Crystal; Theory; Valence band step from the substrate to the film [eV]
I41/amd TaBO4(110) on F-43m InP(100), fit 2; ML-r2SCAN+rVV10 with HSE06 band edges; -3.82
cubic sodium chloride (100) grown on tetragonal tin monoxide (001); ML-r2SCAN+rVV10 with HSE06 band edges; -3.32
tetragonal silver aluminum selenide (101) grown on orthorhombic dicalcium stannide (001); ML-r2SCAN+rVV10 with HSE06 band edges; -2.10
cubic indium antimonide (110) grown on orthorhombic zirconia(210); ML-r2SCAN+rVV10 with HSE06 band edges; 3.50